## ruthenium (Ru) (Fm-3m, cubic), ruthenium interstitial migration, path: the easiest
ML-r2SCAN on a learned potential's paths results
migration barrier: 0.48 eV

## Cs2ClF (Fm-3m)
ML-r2SCAN and r2SCAN+rVV10 results
high-frequency dielectric constant: 2.45

## Al2O3–SnO2–In2O3–Nb2O5 glass (21.1 mol% Al2O3, 43.8 mol% SnO2, 18 mol% In2O3, 17.2 mol% Nb2O5)
ML-r²SCAN results
remark: a learned potential made the glass
DC dielectric constant: 14.9

## AlAsP (P fraction 0.875)/AlGaAs (Al fraction 0.25) interface on GaAs(001)
ML-HSE06 + SOC results
remark: this method failed a lab check
VBO (AlAs0.125P0.875 − Al0.25Ga0.75As): -0.72 eV

## H5C9O2 (P63mc, hexagonal)
ML-r2SCAN+rVV10 results
shear modulus G: 8.1 GPa

## amorphous Si55Co45 oxide
ML-r2SCAN+rVV10 results
remark: a learned potential made the glass
elastic modulus (E): 64 GPa

## NaLi3SiO4 (I41/a, tetragonal), dysprosium dopant on a sodium site
ML-HSE06 results
remark: further charges may be stable; 4f levels left out
(+/0) thermodynamic transition level above the valence band edge: 5.82 eV

## NaAg2Bi3S6 (C2/m)
ML-r²SCAN results
high-frequency dielectric constant: 12.2

## hafnium(10-11)/orthorhombic zinc metastannate (001) stack
ML-r2SCAN+rVV10 results
remark: this method failed a lab check
work of separation per unit area: 5.18 J m-2

## amorphous Sb71Se20S6Te3
ML-r2SCAN with HSE06's shift results
remark: a learned potential made the glass; this method failed a lab check
estimated band gap energy by the Tauc method: 0.35 eV

## Ta2CI3(010) surface (Pbcn, orthorhombic)
ML-r2SCAN+D4 results
surface energy: 0.11 J m-2

## VRh3(100)/lead chlorofluoride (001)
ML-r2SCAN+rVV10 with HSE06 band edges results
remark: this method failed a lab check
φ_Bn: 1.05 eV